# ML estimates for possibly hypothetical materials (not calculations)

PdCuTl₂O₆ [No. 14] was studied in ML-r2SCAN+U, where its theoretical density equals 9.5 g/cm³.